Estimates for ideal, clean interfaces

ML-estimated r2SCAN+rVV10 gives NiAl(110) (Pm$\bar{3}$m)/NaInSe$_2$(11$\bar{2}$0) (R$\bar{3}$m) (remark: this method failed a lab check: work of separation) an ideal work of separation of 1.42 J m⁻².
ML-estimated r2SCAN+rVV10 predicts that R-3m KLaTe2(0001) on Fm-3m Li3Sb(111) has an ideal work of separation of 0.65 J m⁻².
ML-estimated r2SCAN+rVV10 gives PdCoO$_2$(0001) (R$\bar{3}$m)/Ca$_4$Bi$_2$O(001) (I4/mmm) (remark: this method failed a lab check: work of separation) an ideal work of separation of 2.67 J m⁻².
ML-estimated r2SCAN+rVV10 gives the Y-ended aluminium diboride-structured YB$_2$(0001)/Al$_3$Sc(111) interface (remark: this method has passed no lab check, and failed one on pairs that react) an ideal work of separation of 2.3 J m⁻².
ML-estimated r2SCAN+rVV10 gives NaI(110) (Fm$\bar{3}$m)/SrTiO$_3$(110) (Pm$\bar{3}$m) an ideal work of separation of 0.46 J m⁻².
ML-estimated r2SCAN+rVV10 gives P63/mmc Ti2AlC(0001) on P-3m1 CaZn2P2(10-11) (remark: this method failed a lab check: work of separation) an ideal work of separation of 2.29 J m⁻².
ML-estimated r2SCAN+rVV10 predicts that R-3m MoB2(10-14) on I41md NbAs(001) has an ideal work of separation of 3.96 J m⁻².
ML-estimated r2SCAN+rVV10 predicts that Fe(100) (Im$\bar{3}$m)/TiRe(100) (Pm$\bar{3}$m) has an ideal work of separation of 4.46 J m⁻².
ML-estimated r2SCAN+rVV10 gives Fm-3m TbAs(100) on P-4m2 AlGaAs2(001) [zincblende (100)] (remark: this method failed a lab check: work of separation) an ideal work of separation of 1.11 J m⁻².
ML-estimated r2SCAN+rVV10 predicts that R-3m PtCoO2(0001) on Pnma PtSi(100) has an ideal work of separation of 5 J m⁻².
ML-estimated r2SCAN+rVV10 gives Cu(111) (Fm$\bar{3}$m)/Fe$_4$N(111) (Pm$\bar{3}$m) an ideal work of separation of 3.54 J m⁻².
ML-estimated r2SCAN+rVV10 predicts that Cmcm SrSn(010) on P63mc CdS(10-10) (remark: this method failed a lab check: work of separation) has an ideal work of separation of 0.82 J m⁻².
ML-estimated r2SCAN+rVV10 gives Cu$_3$Au(100) (Pm$\bar{3}$m)/HfSi$_2$(001) (Cmcm) an ideal work of separation of 3.21 J m⁻².
ML-estimated r2SCAN+rVV10 gives Pmn21 Ag3PS4(100) on F-43m InSb(110) an ideal work of separation of 0.65 J m⁻².
ML-estimated r2SCAN+rVV10 predicts that I-42d AgAlS2(101) on Ia-3 Mg3P2(110) has an ideal work of separation of 1.24 J m⁻².
ML-estimated r2SCAN+rVV10 predicts that Pb(111) on NbO(110) (niobium monoxide structure) (remark: this method has passed no lab check, and failed one on pairs that react) has an ideal work of separation of 1.84 J m⁻².
ML-estimated r2SCAN+rVV10 predicts that the niobium monoxide-structured NbO(110)/La(111) interface (remark: this method has passed no lab check, and failed one on pairs that react) has an ideal work of separation of 3 J m⁻².
ML-estimated r2SCAN+rVV10 predicts that the scheelite-structured CaMoO$_4$(112)/CoAl(110) interface (remark: this method failed a lab check: a work of adhesion's change between two substrates) has an ideal work of separation of 0.82 J m⁻².
ML-estimated r2SCAN+rVV10 predicts that Sc$_3$InN(110) (Pm$\bar{3}$m)/MgCu$_2$(100) (Fd$\bar{3}$m) has an ideal work of separation of 2.48 J m⁻².
ML-estimated r2SCAN+rVV10 predicts that Zr$_5$Al$_3$C(0001) (P6$_3$/mcm)/Y$_5$Ge$_3$(0001) (P6$_3$/mcm) has an ideal work of separation of 3.56 J m⁻².
ML-estimated r2SCAN+rVV10 gives F-43m NiMnSb(111) on R-3m Y2C(0001) an ideal work of separation of 2.49 J m⁻².
ML-estimated r2SCAN+rVV10 predicts that Ti$_3$AlN(100) (Pm$\bar{3}$m)/NbRh$_3$(100) (Pm$\bar{3}$m) has an ideal work of separation of 4.58 J m⁻².
ML-estimated r2SCAN+rVV10 predicts that LaCuO$_3$(01$\bar{1}$2) (R$\bar{3}$c)/Al(100) (Fm$\bar{3}$m) has an ideal work of separation of 7.15 J m⁻².
ML-estimated r2SCAN+rVV10 predicts that the Li-ended γ-LiAlO2-structured LiAlO$_2$(101)/AgMg(110) interface (remark: this method failed a lab check: a work of adhesion's change between two substrates) has an ideal work of separation of 0.73 J m⁻².
ML-estimated r2SCAN+rVV10 gives TiB(101) (Pnma)/Hf$_5$Te$_4$(110) (I4/m) an ideal work of separation of 2.11 J m⁻².
ML-estimated r2SCAN+rVV10 gives AuZn(110) (Pm$\bar{3}$m)/W$_5$Si$_3$(110) (I4/mcm) an ideal work of separation of 3.2 J m⁻².
ML-estimated r2SCAN+rVV10 predicts that Pt$_3$Te$_4$(0001) (R$\bar{3}$m)/AgAlSe$_2$(101) (I$\bar{4}$2d) (remark: this method failed a lab check: work of separation) has an ideal work of separation of 0.37 J m⁻².
ML-estimated r2SCAN+rVV10 gives FeAl$_3$Si$_2$(001) (Pbcn)/RbNdO$_2$(0001) (R$\bar{3}$m) (remark: this method failed a lab check: work of separation) an ideal work of separation of 0.53 J m⁻².
ML-estimated r2SCAN+rVV10 gives CdTe(110) (F$\bar{4}$3m)/BeO$_2$H$_2$(001) (P2$_1$2$_1$2$_1$) an ideal work of separation of 0.35 J m⁻².
ML-estimated r2SCAN+rVV10 predicts that Cu(100) (Fm$\bar{3}$m)/Mg$_3$Nb$_6$O$_{11}$(11$\bar{2}$0) (P$\bar{3}$m1) (remark: this method failed a lab check: work of separation) has an ideal work of separation of 1.55 J m⁻².
ML-estimated r2SCAN+rVV10 gives BaAg$_2$(011) (Imma)/ThIr$_5$(0001) (P6/mmm) an ideal work of separation of 2.81 J m⁻².
ML-estimated r2SCAN+rVV10 gives Co(0001) on LiGaO2(100) (β-NaFeO2 structure) (remark: this method failed a lab check: a work of adhesion's change between two substrates) an ideal work of separation of 1.81 J m⁻².